Learned estimates of DFT results for real and hypothetical materials (not simulated directly).

* LaY2Al3 [P4/mmm], (100) surface: ML-RPBE O adsorption energy (RPBE) -2.7 eV
* Bi2Ag(1 0 0) slab [C2/m, monoclinic]: ML-RPBE O adsorption energy (RPBE) 1.2 eV